Machine-learning estimates, not calculations

## Ga2Se3 (010) [Cc] covered by ScPdSb (110) [F-43m]
estimated r2SCAN+rVV10 results
work of separation: 1.17 J/m²

## CaZn2As2 (10-11) [P-3m1] covered by Ta (100) [Im-3m]
estimated r2SCAN+rVV10 results
remark: this method failed a lab check: work of separation
work of separation: 2.1 J/m²

## NbP (001) [I41md] covered by TiAl3 (112) [I4/mmm]
estimated r2SCAN+rVV10 results
work of separation: 4.05 J/m²

## F-43m CdS(110) on Fm-3m K2Te(110)
estimated r2SCAN+rVV10 results
work of separation: 0.63 J/m²

## I4/mcm Ta2Si(112) on Pm-3m RuAl(100)
estimated r2SCAN+rVV10 results
work of separation: 6.21 J/m²

## Cu2HgSiTe4 (001) [I-42m] covered by CoSi (100) [P213]
estimated r2SCAN+rVV10 results
remark: this method failed a lab check: work of separation
work of separation: 1.51 J/m²

## MoO2 (001) [P42/mnm] covered by Pt2Te3 (0001) [R-3m]
estimated r2SCAN+rVV10 results
work of separation: 0.91 J/m²

## P63/mmc GaS(0001) on I4/mmm Ba2ZnN2(101)
estimated r2SCAN+rVV10 results
work of separation: 0.44 J/m²